Estimates from a network trained on simulations for materials that may not exist:

film of Pnma PbBr<sub>2</sub>(001) on P2/c ScTaO<sub>4</sub>(010) by ML-r2SCAN+rVV10 with HSE06 band edges -> electron barrier from ScTaO<sub>4</sub> into PbBr<sub>2</sub> -1.12 eV
K<sub>4</sub>Ni<sub>3</sub>O<sub>6</sub> (P1, No. 1) by ML-r2SCAN+U -> estimated bandgap volume deformation potential α<sub>V</sub> 0.44 eV